Machine-learning estimates for real and hypothetical materials (not simulated directly)

formula; space group; theory; hydrostatic bulk modulus [GPa]
KNaNdTaO5; P4/nmm; ML-DFT-r2SCAN; 82